These calculated values have been blurred a little, so none is exact

wurtzite gallium nitride, C dopant on a N site next to an In dopant on a Ga site
functional: approximate HSE06
(-/0) acceptor level above the valence band: 0.24 eV

beta-gallium oxide (C2/m), N dopant on an O site next to a Ti dopant on a Ga site
functional: approximate HSE06
(0/+) donor level above the valence band: 1.65 eV

cubic yttrium oxide, Hf dopant on an Y site next to the O vacancy
functional: approximate HSE06
(-/0) acceptor level above the valence band: 5.3 eV

wurtzite aluminum nitride (P63mc), S dopant on a N site next to a Ti dopant on an Al site
functional: approximate HSE06
remark: at or just beyond a band edge in HSE06
(-/0) acceptor level above the valence band: 5.56 eV

4H-silicon carbide, As dopant on a Si site next to a Be dopant on a Si site
functional: approximate HSE06
remark: at or just beyond a band edge in HSE06
(0/+) donor level above the valence band: 0.17 eV

sphalerite-type cadmium telluride, Ag dopant on a Cd site next to the Cd vacancy
functional: approximate HSE06
remark: Ag_Cd–v_Cd can rearrange into a lower defect
(2-/-) double acceptor level above the valence band: 1.66 eV

monoclinic ZrO2 (P21/c), Nb on Zr's site
functional: approximate HSE06
(0/+) donor level above the valence band: 3.78 eV

monoclinic ordered Hf0.5Zr0.5O2 (Pc), F dopant on an O site next to a W dopant on a Hf site, an ordered alloy
functional: approximate HSE06
remark: some electrons of F_O–W_Hf(-2) may be the host's own
(2-/-) double acceptor level above the valence band: 5.21 eV

diamond cubic Si (Fd-3m), S on Si's site next to interstitial Cl
functional: approximate HSE06
remark: the host may rearrange around S_Si–Cl_i(-1); at or just beyond a band edge in HSE06
(-/0) acceptor level above the valence band: 1.17 eV

h-boron nitride (P63/mmc), Mg dopant on a B site next to a N-on-B antisite defect
functional: approximate HSE06
remark: Mg_B–N_B(-2) has rearranged away from the named sites; some electrons of Mg_B–N_B(-2) may be the host's own; the host may rearrange around Mg_B–N_B(-2)
(2-/-) double acceptor level above the valence band: 4.85 eV

zinc-blende gallium arsenide (F-43m), B dopant on a Ga site next to a N dopant on an As site
functional: approximate HSE06
remark: B_Ga–N_As(-2) has rearranged away from the named sites
(2-/0) transition level above the valence band: 0.58 eV

rutile SnO2 (P42/mnm), F on O's site next to a vacancy of Sn
functional: approximate HSE06
remark: F_O–v_Sn(+2) can rearrange into a lower defect; the host may rearrange around F_O–v_Sn(+2); a lower state of F_O–v_Sn(+2) may be missing; the host may rearrange around F_O–v_Sn(+1); F_O–v_Sn can rearrange into a lower defect
(+/2+) double donor level above the valence band: 0.78 eV